Properties predicted by machine learning for real and hypothetical materials (not first-principles results).

rhombohedral RbSbS2 [R-3m] by ML-DFT-r2SCAN => electronic permittivity 7.46
cubic ordered Ba0.125Sr0.875LaGaTiO6 [F-43m] by ML-PBE0 => electronic permittivity 4.49
monoclinic Co2Cu2Bi4Te3O9 [C2/m] by ML-r2SCAN+U and PBEsol+U => electronic permittivity 11.1
tetragonal MoO(SO4) [P4/n] by ML-DFT-r2SCAN => electronic permittivity 4.56